Estimated by a model fitted to DFT

crystal  method  remark  interfacial work of separation [J m-2]
LiTl(110) (Pm-3m) grown on ZnO₂H₂(001) (P2₁2₁2₁)  ML-estimated r2SCAN+rVV10  this method failed a lab check: work of separation  1.28
Na(110) (Im-3m) grown on YAg(100) (Pm-3m)  ML-estimated r2SCAN+rVV10  -  1.25
TiSi₂(001) (C49 structure)/Be(0001) interface  ML-estimated r2SCAN+rVV10  this method has passed no lab check, and failed one on pairs that react  2.42
Cmce Ga(001) on P4/nmm NdSF(001)  ML-estimated r2SCAN+rVV10  this method failed a lab check: work of separation  0.73